Surrogate-model predictions

We ran surrogate r2SCAN+rVV10 on fcc Rh(110) on top of trigonal Mg$_{3}$Nb$_{6}$O$_{11}$(11-20) (remark: this method failed a lab check: work of separation) and found that its separation work is 2.6 J m⁻².
When tetragonal Sn(110) on top of cubic CoSi$_{2}$(111) is calculated with surrogate r2SCAN+rVV10, the separation work is 1.8 J m⁻².
We ran surrogate r2SCAN+rVV10 on cubic ThN(111) on top of trigonal GaPO$_{4}$(0001) (remark: this method failed a lab check: work of separation) and found that its separation work is 3.4 J m⁻².
When cubic AuZn(110) on top of tetragonal ZrO$_{2}$(101) is calculated with surrogate r2SCAN+rVV10 (remark: this method failed a lab check: work of separation), the separation work is 1 J m⁻².
When P42/mnm RuO2(101) on Im-3m Fe(100) is calculated with surrogate r2SCAN+rVV10, the separation work is 3.6 J m⁻².
When P21/m ZrSe3(001) on P21/m PbTi3O7(100) is calculated with surrogate r2SCAN+rVV10, the separation work is 0.3 J m⁻².
We ran surrogate r2SCAN+rVV10 on hexagonal Ti$_{3}$Se$_{4}$(10-10) on top of cubic Bi$_{4}$Si$_{3}$O$_{12}$(100) (remark: this method failed a lab check: work of separation) and found that its separation work is 1.6 J m⁻².
We ran surrogate r2SCAN+rVV10 on Pm-3m YPt3(100) on Pnma Ca2SiO4(100) (remark: this method failed a lab check: work of separation) and found that its separation work is 1 J m⁻².